Estimates from a network trained on simulations for real and hypothetical materials.

Within ML-r²SCAN, Nd5Gd9ZnPt9 (space group C2/m, monoclinic) is found to have a heat of formation of -1.01 eV atom⁻¹.
V2Ir9Zn (space group P4/mmm, tetragonal) was studied in ML-r²SCAN, where its shear modulus μ equals 181 GPa.